Estimates for ideal, clean interfaces

Task: estimate the ML-estimated r2SCAN+rVV10 result for hexagonal TiB2(10-12) deposited on hexagonal Ti(0001).
Answer: ideal work of separation (W_sep) 5.51 J/m2

Task: estimate the ML-estimated r2SCAN+rVV10 result for hexagonal AlB2(0001) deposited on orthorhombic SrZnO2(001) (remark: this method failed a lab check: work of separation).
Answer: ideal work of separation (W_sep) 1.6 J/m2

Task: estimate the ML-estimated r2SCAN+rVV10 result for Im-3m Mo(100) on Pnnm PtGe2(110).
Answer: ideal work of separation (W_sep) 3.65 J/m2

Task: estimate the ML-estimated r2SCAN+rVV10 result for orthorhombic VB(010) deposited on marcasite-type CuSe2(101).
Answer: ideal work of separation (W_sep) 4.11 J/m2

Q: What does ML-estimated r2SCAN+rVV10 give for bcc Nb(100) deposited on tetragonal Sr2ZnN2(001) (remark: this method failed a lab check: work of separation)?
A: The ideal work of separation (W_sep) is 2.27 J/m2.

Q: What does ML-estimated r2SCAN+rVV10 give for orthorhombic GdAlO3(100) deposited on cubic Si(110)?
A: The ideal work of separation (W_sep) is 2.11 J/m2.

Task: estimate the ML-estimated r2SCAN+rVV10 result for γ′-Cu3Al(001) deposited on orthorhombic CuTe(001).
Answer: ideal work of separation (W_sep) 0.78 J/m2

Q: What does ML-estimated r2SCAN+rVV10 give for P4/mbm Nb3B2(110) on P63/mmc Er(0001)?
A: The ideal work of separation (W_sep) is 3.89 J/m2.

Task: estimate the ML-estimated r2SCAN+rVV10 result for cubic CoAl(110) deposited on hexagonal CdSe(10-10) (remark: this method failed a lab check: work of separation).
Answer: ideal work of separation (W_sep) 1.2 J/m2

Q: What does ML-estimated r2SCAN+rVV10 give for monoclinic As2Te3(100) deposited on hexagonal ZnO(10-10)?
A: The ideal work of separation (W_sep) is 0.36 J/m2.

Task: estimate the ML-estimated r2SCAN+rVV10 result for Im-3m Fe(110) on P-3m1 CaCd2As2(10-11) (remark: this method failed a lab check: work of separation).
Answer: ideal work of separation (W_sep) 1.88 J/m2

Task: estimate the ML-estimated r2SCAN+rVV10 result for tetragonal Hf2Si(101) deposited on hexagonal Ta2GaC(0001).
Answer: ideal work of separation (W_sep) 4.14 J/m2